These calculated values have been blurred a little, so none is exact.

Using approximate HSE06 hybrid DFT, we find that the metastable (-2/-3) level relative to the valence band maximum for the H interstitial adjacent to Si-site Mg (H_i–Mg_Si) in β-Si3N4 is about 3.9 eV.
At the approximate r2SCAN meta-GGA level, the metastable (-1/-2) level relative to the valence band maximum for O-site N adjacent to Hf-site Mg (NO–MgHf) in ferroelectric orthorhombic HfO2 (remark: Mg_Hf–N_O(-1) has rearranged away from the named sites; the host may rearrange around Mg_Hf–N_O(-1)) is 1.30 eV.
Applied to In-site Ti adjacent to O-site N (TiIn–NO) in bixbyite In2O3 (Ia-3), approximate r2SCAN meta-GGA gives the metastable (+2/+1) level relative to the valence band maximum as about 1.11 eV.
Density functional theory with approximate r2SCAN meta-GGA puts the metastable (0/-1) level relative to the valence band maximum for Ca on Al's site next to Ge on Al's site in wurtzite AlN (P63mc) at 4.47 eV.
Going by approximate r2SCAN meta-GGA, the metastable (-2/-3) level relative to the valence band maximum for Hf-site Ta adjacent to Hf-site Al (TaHf–AlHf) in ordered Hf0.5Zr0.5O2 (Pc, alloy with ordered site occupancy) should be 4.4 eV.
In the approximate r2SCAN meta-GGA description of Al on Hf's site next to La on Hf's site in HfO2 (Pca21) (remark: the host may rearrange around Al_Hf–La_Hf(0)), the metastable (0/-1) level relative to the valence band maximum is about 0.53 eV.
Next is Al-site Ti adjacent to Al-site Ga (TiAl–GaAl) in sapphire (Al2O3), where approximate HSE06 hybrid DFT puts the metastable (-2/-3) level relative to the valence band maximum at 7.7 eV.
With the approximate r2SCAN meta-GGA functional, the metastable (+1/0) level relative to the valence band maximum for the H interstitial adjacent to O-site F (H_i–F_O) in α-Al2O3 (R-3c) works out to about 2.9 eV.
Approximate r2SCAN meta-GGA predicts the metastable (+1/0) level relative to the valence band maximum for the Na interstitial adjacent to Si-site Hf (Na_i–Hf_Si) in α-quartz SiO2 (P3221) to be about 6.17 eV.
The short answer is that the approximate PBE0 metastable (0/-1) level relative to the valence band maximum for an In monovacancy (VIn) in InGaZnO4 (indium gallium zinc oxide) (P2/m, alloy with ordered site occupancy) (remark: the host may rearrange around v_In(0)) is 2.0 eV.
The table lists the approximate HSE06 hybrid DFT metastable (+4/+3) level relative to the valence band maximum for the H interstitial adjacent to O-site N (H_i–N_O) in argutite (GeO2) (remark: N_O–H_i(+4) may not be converged) as 0.24 eV.
When Sn on Ga's site next to a vacancy of Ga in beta-Ga2O3 (C2/m) (remark: Sn_Ga–v_Ga(+2) can rearrange into a lower defect; the host may rearrange around Sn_Ga–v_Ga(+2); Sn_Ga–v_Ga can rearrange into a lower defect) is treated with approximate HSE06 hybrid DFT, the metastable (+2/+1) level relative to the valence band maximum is 1.40 eV.
The approximate r2SCAN meta-GGA result for the metastable (0/-1) level relative to the valence band maximum of the F interstitial adjacent to Si-site P (F_i–P_Si) in α-quartz SiO2 (remark: P_Si–F_i(0) is lower with its parts further apart) is about 6.6 eV.
The approximate HSE06 hybrid DFT number for the metastable (+6/+5) level relative to the valence band maximum of C on O's site next to C on O's site in monoclinic ZrO2 (P21/c) (remark: C_O–C_O(+6) may not be converged; a level of C_O–C_O may be missing) is 2.29 eV.
Note on Si-site P adjacent to Si-site P (PSi–PSi) in beta-Si3N4 (P63/m): metastable (+2/+1) level relative to the valence band maximum with approximate r2SCAN meta-GGA is about 2.31 eV.
In the case of B on Si's site next to interstitial K in α-quartz SiO2 (P3221) (remark: the host may rearrange around B_Si–K_i(-2); some electrons of B_Si–K_i(-2) may be the host's own), the metastable (-1/-2) level relative to the valence band maximum from approximate r2SCAN meta-GGA is about 5.53 eV.
The approximate HSE06 hybrid DFT number for the metastable (+2/+1) level relative to the valence band maximum of an In monovacancy adjacent to In-site Mo (VIn–MoIn) in bixbyite In2O3 is 1.13 eV.
